Machine-learning estimates, not calculations

Crystal	Method	Remark	Ideal work of separation [J m⁻²]
Ba(110) on KBr(001) (rock salt structure)	ML-predicted r2SCAN+rVV10	this method failed a lab check: a work of adhesion's change between two substrates	0.24
sodium(110)/Nb3Se4(11-20) stack	ML-predicted r2SCAN+rVV10	-	0.9
β-Co(111)/tin(100) stack	ML-predicted r2SCAN+rVV10	-	2.74
Fm-3m Cu(110) on Fd-3m Bi2Ir2O7(100)	ML-predicted r2SCAN+rVV10	-	2.12
rhenium(0001)/holmium monosulfide (100) stack	ML-predicted r2SCAN+rVV10	-	2.27
P3121 IrGe4(10-11) on Pm-3m LaZn(110)	ML-predicted r2SCAN+rVV10	-	2.32
P63/mmc MnTe(0001) on P63/mmc MoS2(0001)	ML-predicted r2SCAN+rVV10	-	0.21
ruthenium(0001)/zinc metatitanate (0001) stack	ML-predicted r2SCAN+rVV10	this method failed a lab check: work of separation	1.38
R-3m Ti5Al2C3(0001) on Pnma Ba3GeO(010)	ML-predicted r2SCAN+rVV10	this method failed a lab check: work of separation	1.49
PdCoO2(0001)/tetrairon nitride (111) stack	ML-predicted r2SCAN+rVV10	-	5.76
lanthanum tristannide (110)/copper(110) stack	ML-predicted r2SCAN+rVV10	-	2.17
strontium(001)/iridium oxide (101)	ML-predicted r2SCAN+rVV10	this method has passed no lab check, and failed one on pairs that react	2.9
tin(110)/AlGaN2(110) [wurtzite (10-10)] stack	ML-predicted r2SCAN+rVV10	this method failed a lab check: work of separation	1.33
Au(001) on V2C(111) (ζ-Fe2N structure)	ML-predicted r2SCAN+rVV10	this method has passed no lab check, and failed one on pairs that react	3.2
silicon ditelluride (10-10)/niobium gallium carbide (0001) stack	ML-predicted r2SCAN+rVV10	-	3.02
cadmium(0001)/Sr-terminated SrVO3(001)	ML-predicted r2SCAN+rVV10	this method has passed no lab check, and failed one on pairs that react	0.69
CoPt(100)/magnesium chloride (0001) stack	ML-predicted r2SCAN+rVV10	this method failed a lab check: work of separation	0.4
Co2Al9(001)/tantalum phosphide (101) stack	ML-predicted r2SCAN+rVV10	-	3.23
hafnium ditelluride (0001)/manganese aluminum (001) stack	ML-predicted r2SCAN+rVV10	-	1.17
Mg(0001) on InTaO4(−111) (wolframite structure)	ML-predicted r2SCAN+rVV10	this method failed a lab check: a work of adhesion's change between two substrates	1.73
terbium arsenide (100)/tantalum(111) stack	ML-predicted r2SCAN+rVV10	-	2.51
zinc(0001)/dititanium nitride (111)	ML-predicted r2SCAN+rVV10	this method has passed no lab check, and failed one on pairs that react	2.02
V3B2(110)/nickel(II) sulfide (11-20) stack	ML-predicted r2SCAN+rVV10	-	4.79
La3TaO7(110)/lithium sulfide (111) stack	ML-predicted r2SCAN+rVV10	-	1.41